Estimated by a model fitted to DFT

According to surrogate HSE06, Re on Hf's site next to Ti on Hf's site in baddeleyite-type HfO2 (remark: shallow levels aren't counted) has an energy of the +2/+1 transition above the valence band top of 2.62 eV. At the ML-estimated r2SCAN level, Re hopping via vacancies in SiC (P63mc) (4H, on Si's site, paired with a vacancy of Si, charge +1) shows a migration barrier of 5.57 eV.